Machine-learning estimates, not calculations

ML-estimated r2SCAN+rVV10 predicts that a RbYS2(11-20)/AcCl3(10-10) junction has a work of separation of 0.5 J/m².